Estimated by a model fitted to DFT

## zinc-blende ZnS, Sb diffusing interstitially, q=-1
ML-estimated r²SCAN results
migration barrier: 0.77 eV

## SnO in P4/nmm, S migration by the vacancy mechanism, tetragonal, on O's site, paired with a vacancy of O, charge +2
ML-r²SCAN results
migration barrier: 1.53 eV

## GaN in P63mc, P migration by the interstitial mechanism, wurtzite, charge +1
ML-r²SCAN results
migration barrier: 1.21 eV

## fluorite-type calcium fluoride, V_{Ca}-mediated Zr_{Ca} diffusion, q=0
ML-predicted HSE06 results
migration barrier: 2.91 eV

## monoclinic zirconia, Co diffusing interstitially, q=0
ML-predicted r²SCAN results
migration barrier: 2.07 eV

## bixbyite yttrium oxide, F diffusing interstitially, q=+1
ML-estimated HSE06 results
migration barrier: 2.53 eV

## 3C-silicon carbide, V_{C}-mediated Cd_{C} diffusion, q=-2
ML-r²SCAN results
migration barrier: 5.11 eV

## InP in F-43m, Pt migration by the interstitial mechanism, zinc-blende, charge +1
ML-r²SCAN results
migration barrier: 0.61 eV